Approximate values from a learned model for possibly hypothetical materials

Cs3O3SeV in P21/m, #11 by ML-r2SCAN+rVV10 → electron effective mass 5.4 m0
Cd3Ag2Si4O14 in C2/c by ML-r²SCAN → electron effective mass 9.7 m0
CrMoO6Sn in P42nm, #102 by ML-r2SCAN+U → electron effective mass 3.0 m0
BeN4Si2Sr in P-62c, #190 by ML-r2SCAN, without spin-orbit coupling, over all directions → electron effective mass 0.54 m0
C14H15FO3Se in P-1, #2 by ML-r2SCAN+rVV10 → electron effective mass 6.7 m0
Ba6CoN13Na4Re3 in P1, #1 by ML-r²SCAN → electron effective mass 3.0 m0
Ag2Hf4K4Se11 in Cc, #9 by ML-r2SCAN+rVV10 → electron effective mass 1.02 m0
NaNb3Ga4O7F14 in C2221 by ML-r²SCAN → electron effective mass 12.4 m0
Cs2Ge4O7 in P-3m1, #164 by ML-r²SCAN → electron effective mass 0.82 m0
CaPbAl4Si4O16 in P-3 by ML-r2SCAN+rVV10 → electron effective mass 0.99 m0
Al4O12Sc2W in R-3, #148 by ML-r²SCAN → electron effective mass 4.3 m0
As6Hf4O24Sr in R-3, #148 by ML-r²SCAN → electron effective mass 0.57 m0
Mg4O11Zn7 in Cc, #9 by ML-r²SCAN → electron effective mass 0.30 m0
B6Be4O12S in R3c, #161 by ML-r²SCAN → electron effective mass 0.79 m0
KCdCl3·6H2O in C2/c, #15 by ML-r²SCAN → electron effective mass 0.51 m0
Rb5(HF2)F4·2H2O in Pccn by ML-r²SCAN → electron effective mass 0.52 m0